Estimates, from a fitted model

# ML-estimated bulk modulus [GPa]; ML-estimated Debye temperature [kelvin]; ML-estimated thermal conductivity [W m⁻¹ K⁻¹]; ML-estimated linear thermal expansion coefficient [10⁻⁶/K]; ML-estimated formation enthalpy [eV/atom]
V2.16Co0.84O4 is 177 498 6.4 8.7 -2.30
SnP2 is 52 308 15.0 12.4 -0.13
RbAlSiO4 is 54 445 2.46 11.8 -3.15
PdCs2Sb2 is 16.7 124 0.62 31.2 -0.57
Ba3Ge5 is 38.0 218 3.11 15.8 -0.62
Sn2Y2S7 is 62 301 1.07 11.5 -1.36
tantalum(V) iodide (space group P-1) is 11.0 99.8 0.71 31.5 -0.47
Mg4Fe2SiGe2 is 85 425 1.89 15.5 -0.27